Estimates, from a fitted model

# ML-estimated average atomic volume [Å³ per atom]
CdPH8C6IO3 | 12.91
K3ZnBrO4 | 18.76
Zr9Mo3S22 (P-3) | 20.5
SmLa0.6Sc0.4In | 29.2
Sr2YWO6 | 13.93
LiFeBP3Se11 | 24.6
Y3Se4 | 24.6
Nd3InFeS7 | 22.3
AgC8F6N2Cl2 | 14.61
Zr2ZnNi2O7 | 11.03
Sb2PtS | 22.5
MnSr2IrO6 | 11.94
N4S3C20P4O22 | 15.91
Ca9Ga2Ge8H8O32 | 12.48
KYP2O7 | 15.07
Cs2BaRu(CO)6 | 18.43